ML-r2SCAN gives a neutral As vacancy in La2CuAgAs4 (Fmm2) (As-rich) a defect formation enthalpy ΔHf of 1.05 eV.

ML-r2SCAN gives AlScZr2 (No. 63) an E_form of -0.24 eV atom⁻¹.

ML-r2SCAN gives N6V4Zr(100) (No. 63) a surface formation energy of 2.25 J/m2.

ML-r2SCAN predicts that Ir3Rh4Sn (No. 139) has a bulk elastic modulus of 282 GPa.

ML-r2SCAN gives the Vac_Pd (q = 0) defect in Pd3SiY4 (No. 25) (Pd-rich chemical potentials) a defect formation enthalpy ΔHf of 2.07 eV.

ML-r2SCAN gives ordered Ga0.8Al0.2N (No. 115) a static dielectric constant κ of 9.4.

ML-r2SCAN predicts that a neutral Te vacancy in CsAgIn2Te4 (C2/c) (Te-rich) has a defect formation enthalpy ΔHf of 1.70 eV.

ML-HSE06 gives AlCa2Zn3 (No. 194) an estimated bandgap of 0.00 eV.

ML-HSE06 predicts that Ca3Mn5NiSb2O18 (Cmc21) has an estimated bandgap of 2.28 eV.

an ML model of the study of adsorption in HSE06 (starting from r2SCAN's structures) predicts that GeHf2N4(112) (No. 70) has a HSE06 ΔE_ads(O) of 0.63 eV.

ML-r2SCAN+rVV10 predicts that InSe (0001) [P63/mmc] with a LaYO3 (110) overlayer (remark: this method failed a lab check) has a work of separation per unit area of 0.32 J/m2.

ML-optB86b-vdW predicts that CoNiPd12Zn4(001) (No. 8) has a surface formation energy of 1.73 J/m2.

ML-r2SCAN+rVV10 predicts that the Vac_H (q = 0) defect in H18N34O20Sr5 (No. 2) (H-rich chemical potentials) has a defect formation enthalpy ΔHf of 1.75 eV.

ML-HSE06 gives Mg on Sn's site in Ag2FeSnS4 (I-42m) (remark: further charges may be stable) an acceptor ionization energy (0/-) of 0.31 eV.

ML-r2SCAN+rVV10 with HSE06 band edges predicts that ScPt (111) on top of ThCu2As2 (0001) [P-3m1] (remark: this method failed a lab check) has an electron injection barrier of 0.10 eV.

an ML model of the study of adsorption in HSE06 (starting from r2SCAN's structures) predicts that the (010) surface of Mg3MoN4 (Pmn21) has a HSE06 ΔE_ads(S) of -0.04 eV.